# Learned estimates of DFT results for real and hypothetical materials

ML-DFT (r2SCAN) predicts that the (01-18) surface of Ba2Ni7 (R-3m) has a surface energy of 0.85 J/m².

ML-RPBE predicts that the (010) Ra₇Ge₃O₂ surface (Cmmm) has an adsorption energy of N by RPBE of 0.08 eV.

ML-r²SCAN+U predicts that K₂Cu₂(SiO₃)₃ (C2/m) has a bulk modulus of 54 GPa.

ML-DFT (r2SCAN) predicts that AsTi₃Se₆ (R-3) has a shear modulus of 28.1 GPa.

ML-DFT (r2SCAN) gives a neutral N vacancy defect (Vac_N) in BaCN₂ (Pmc2₁) (N-rich) a formation energy of 3.11 eV.

ML-r²SCAN+rVV10 predicts that the (103) GeSn₂As₂ surface (I4₁/amd) has a work function of 4.59 eV.

ML-DFT (r2SCAN) gives the (211) Sr₄AuAsS₂ surface (I4/mmm) an ionization potential of 3.41 eV.

ML-hybrid DFT (HSE06) gives Ge₂₅Si₇S₂₄Te₄₄ glass (remark: a learned potential made the glass) a predicted gap without tail states of 1.63 eV.